compound, space group, method, phonon free energy Fph(50 K) [meV per atom]
Rb3CsP4F24, R-3m, ML-DFT (r2SCAN), 67.0
Na3RuH7, P42/mnm, ML-DFT (r2SCAN), 138.3
VMoC, P31m, ML-DFT (r2SCAN), 68.1
RhBiF6, R-3, ML-DFT (r2SCAN), 48.3
Zn2RuP3O12, C2/c, ML-r2SCAN+U, 89.2
PtH3LiN2O, P212121, ML-r2SCAN+rVV10, 172.6
GaBF4, Pnma, ML-DFT (r2SCAN), 68.1
Ni2V2O7, P21/c, ML-r2SCAN+U, 75.1
W4ScNi, C2/m, ML-r2SCAN+rVV10, 30.9
BeBa3Sb2O9, P-3m1, ML-DFT (r2SCAN), 60.0
CdCu2F6, R3, ML-DFT (r2SCAN), 46.0
MgBiAlTe4, I-4, ML-r2SCAN+rVV10, 22.3
HfSm2S5, Pnma, ML-DFT (r2SCAN), 36.1
InHf3F15, R-3c, ML-DFT (r2SCAN), 53.8
Bi2EuO4Cl, P4/mmm, ML-DFT (r2SCAN), 46.4
SrSi7N10, Pc, ML-r2SCAN+rVV10, 108.1
KNd2AuS4, Cmcm, ML-DFT (r2SCAN), 27.9
CaS3O10, P21/c, ML-DFT (r2SCAN), 97.4
VNaRb2Cl6, Fm-3m, ML-r2SCAN+U+rVV10, 25.5
Ta2Ni2O7, C2/m, ML-r2SCAN+U, 66.9
ErCo2Si2, I4/mmm, ML-DFT (r2SCAN), 48.3
HgNp2K2SbF15, P21/c, ML-DFT (r2SCAN), 41.5
Rb3Li3Sc2F12, Ia-3d, ML-DFT (r2SCAN), 48.5
Bi2NiVO6, R3, ML-r2SCAN+U, 56.5